Estimates, from a fitted model

For each compound: ML-estimated thermal conductivity [W/(cm K)]; ML-estimated modulus of compression [GPa]
SbZnZr: 0.17, 90
AsCs3Ca4: 0.046, 10
PdSCl: 0.09, 31
NaGa2AgSe4: 0.009, 41
SrSeS4: 0.012, 29
Yb0.98Ba0.02Mg2Bi2: 0.027, 38
SrBe2As2: 0.09, 69
Y0.14Zr0.86O1.926: 0.022, 180
Si3N3.67H0.04O0.22: 0.33, 220
Ba3BiH12K2Rb: 0.014, 19
Si0.79Ag8Ge0.21S6: 0.0027, 50
Tl0.75Ag0.25GaSe2: 0.0045, 31
V2Sn3S2O14: 0.026, 30
Y3Al5Si3S18: 0.014, 49
Ca3MnMgO6: 0.028, 140
Sr2Mn3O8: 0.037, 130
Te3MnP7 [P21/m]: 0.028, 38
NdI0.12Br2.88: 0.0058, 30
Sn3Ge2Te6 [P-31c]: 0.012, 32
GeTe0.6Se0.4: 0.009, 40
Hf3NiAs7: 0.064, 120
Na3Pb10S4I15: 0.0033, 20
Cd0.6Sr0.4F2: 0.020, 76
ZnGeO3: 0.072, 200